# Output of a DFT surrogate (not simulated directly)

ML-r2SCAN+U run on rhombohedral aluminum orthoborate [R3̄c, rhombohedral] finished: m*_DOS,h = 4.6 mₑ
ML-r²SCAN run on monoclinic SeAuSb [C2/m, monoclinic] finished: average volume per atom = 26.1 Å3/atom